Estimates for ideal, clean interfaces

Pt2Si(100)/PdTe(10-11); ML-estimated r2SCAN+rVV10; work of separation (WoS) 2.05 J/m^2
MgAu(110)/CaAg(001); ML-estimated r2SCAN+rVV10; work of separation (WoS) 1.66 J/m^2
Au(111) in contact with BaF2(111); ML-estimated r2SCAN+rVV10 (remark: this method failed a lab check: a work of adhesion's change between two substrates); interfacial cleavage energy 0.46 J/m^2
ZnPdF6(0001)/SrCl2(111); ML-estimated r2SCAN+rVV10; work of separation (WoS) 0.39 J/m^2
Ca3VN3(010)/Ba2TiSi2O8(100); ML-estimated r2SCAN+rVV10; work of separation (WoS) 1.28 J/m^2
P63/mmc Tc(0001) on R-3m NaInSe2(11-20); ML-estimated r2SCAN+rVV10 (remark: this method failed a lab check: work of separation); work of separation (WoS) 1.98 J/m^2
Sn(100)/YCo5(0001); ML-estimated r2SCAN+rVV10; work of separation (WoS) 2.92 J/m^2
P42/mnm RuO2(110) on I4/mcm Zr2Ni(110); ML-estimated r2SCAN+rVV10; work of separation (WoS) 5.63 J/m^2
PtCoO2(0001)/W5Si3(101); ML-estimated r2SCAN+rVV10; work of separation (WoS) 6.04 J/m^2
Ag(111) on YSi(010) (CrB structure); ML-estimated r2SCAN+rVV10 (remark: this method has passed no lab check, and failed one on pairs that react); interfacial cleavage energy 1.82 J/m^2
PtSi(011)/BaWO4(101); ML-estimated r2SCAN+rVV10 (remark: this method failed a lab check: work of separation); work of separation (WoS) 0.84 J/m^2
Pd(111) in contact with OsB2(210); ML-estimated r2SCAN+rVV10 (remark: this method has passed no lab check, and failed one on pairs that react); interfacial cleavage energy 3.7 J/m^2
I4/mmm MoSi2(001) on P63mc ZnO(10-10); ML-estimated r2SCAN+rVV10 (remark: this method failed a lab check: work of separation); work of separation (WoS) 2.28 J/m^2
Fm-3m Rh2P(111) on I4/mcm Ta2Si(211); ML-estimated r2SCAN+rVV10; work of separation (WoS) 3.64 J/m^2
AgCoO2(10-10)/CoO(100); ML-estimated r2SCAN+rVV10; work of separation (WoS) 1.22 J/m^2
Hf5Te4(110)/ScGe(010); ML-estimated r2SCAN+rVV10; work of separation (WoS) 1.26 J/m^2